Li impurity in Cu at T = 500 K; ML-r2SCAN; grain boundary segregation free energy: -0.25 eV
Sn in Cu at 400 K; ML-r2SCAN; grain boundary segregation free energy: -0.63 eV